Rough figures, taken from calculations and perturbed at random

At the approximate HSE06 hybrid DFT level, B on C's site next to Cl on C's site in 4H-SiC (space group P63mc) shows an E_bind for (B_C-Cl_C) (q = +2) formed from B_C (q = -1) + Cl_C (q = +3) (> 0 is attractive) of 1.29 eV.
At the approximate HSE06 hybrid DFT level, C_O in monoclinic HfO2 (space group No. 14) (remark: the host may rearrange around C_O(+6); C_O(+6) may not be converged) shows a (+6/+4) charge transition level below the CBM of 3.47 eV.
According to approximate HSE06 hybrid DFT, a nearest-neighbor C_Al–Hf_Al pair in corundum (Al2O3) (remark: C_Al–Hf_Al(-3) has rearranged away from the named sites; the host may rearrange around C_Al–Hf_Al(-3); the host may rearrange around C_Al(-3)) has an E_bind for (C_Al-Hf_Al) (q = -3) formed from C_Al (q = -3) + Hf_Al (q = 0) (> 0 is attractive) of 3.43 eV.